CaCuTeH [P4/nmm], Te vacancy by ML-DD-RSH-CAM (remark: further charges may be stable) → trap level Et − Ev (+/0) 0.70 eV
Mg3FeInN4 [P21/c], In antisite on the Fe site (InFe) by ML-HSE06 (remark: further charges may be stable) → trap level Et − Ev (+/0) 0.27 eV
CH8BLiN2O [C2/c], interstitial O by ML-DD-RSH-CAM (remark: further charges may be stable) → trap level Et − Ev (+/0) 2.91 eV
CaIn2S4 [Cmcm], S antisite on the Ca site (SCa) by ML-DD-RSH-CAM (remark: further charges may be stable) → trap level Et − Ev (+/0) 0.91 eV
BeW6O12 [R-3], F replacing O (FO) by ML-r²SCAN with HSE06 band edges (remark: further charges may be stable) → trap level Et − Ev (+/0) 2.01 eV
FrTaF6 [R-3], Ta vacancy defect (VTa) by ML-HSE06 (remark: further charges may be stable) → trap level Et − Ev (+/0) 2.35 eV
luzonite-type Ga0.75In0.25As, As antisite on the In site (AsIn) by ML-DD-RSH-CAM (remark: further charges may be stable) → trap level Et − Ev (+/0) 0.94 eV
chalcopyrite In0.5Ga0.5As, Co replacing In (CoIn) by ML-r²SCAN+rVV10 with HSE06 band edges (remark: further charges may be stable) → trap level Et − Ev (+/0) 0.01 eV